Predictions of a model fitted to DFT for known or invented materials

ML-r2SCAN+rVV10 with HSE06 band edges run on NaCl(100) grown on cubic BN(110) finished: VBO (NaCl relative to BN) = 0.06 eV
ML-r2SCAN+rVV10 with HSE06 band edges run on BeTe(110) grown on RbBr(100) finished: VBO (BeTe relative to RbBr) = 1.71 eV
ML-r2SCAN+rVV10 with HSE06 band edges run on ZnGa2O4(110) grown on Rb2Te(110) finished: VBO (ZnGa2O4 relative to Rb2Te) = -2.45 eV
ML-r2SCAN+rVV10 with HSE06 band edges run on XeF2(110) grown on BaHfN2(001) finished: VBO (XeF2 relative to BaHfN2) = -2.33 eV
ML-r2SCAN+rVV10 with HSE06 band edges run on AlInN2(010) [wurtzite (10-10)] grown on CuGaSe2(101) finished: VBO (AlInN2 relative to CuGaSe2) = -1.07 eV
ML-r2SCAN+rVV10 with HSE06 band edges run on Fm-3m K2Pt(111) on P63/mmc SrAgP(0001) finished: VBO (K2Pt relative to SrAgP) = -1.84 eV
ML-r2SCAN+rVV10 with HSE06 band edges run on P-4m2 InGaSb2(100) [zincblende (110)] on P63mc CdSe(0001)A, fit 2 finished: VBO (InGaSb2 relative to CdSe) = 1.28 eV
ML-r2SCAN+rVV10 with HSE06 band edges run on MgF2(100) grown on hexagonal CdSe(0001)A finished: VBO (MgF2 relative to CdSe) = -5.29 eV